amorphous Si50Sr41Ti9 oxynitride with 28% N; ML-DFT-HSE06 (remark: a learned potential made the glass); predicted band gap (tail states included) 3.62 eV
GdBe2Zn3 (P6/mmm, No. 191); ML-DFT-r2SCAN; formation enthalpy -0.25 eV/atom
TaIn2SiO5 (Pmma, No. 51); ML-DFT-r2SCAN; B0 62 GPa
film of Hf2Si on diamond(110); ML-r²SCAN with HSE06 band edges (remark: this method failed a lab check); n-type Schottky barrier 4.30 eV